| Crystal | Space group | Method | Estimated volumetric deformation potential of the energy gap [eV] |
|---|---|---|---|
| LaBi7Sc8O24 | No. 146 | ML-r2SCAN meta-GGA | 1.08 |